{"compound": "Sc4TiSn2N2", "space_group": "P-43m", "method": "ML-r²SCAN", "550 nm reflectance [%]": 43.1}
{"compound": "Sr7SbPRuO14", "space_group": "Pc", "method": "ML-r²SCAN", "TD [K]": 403}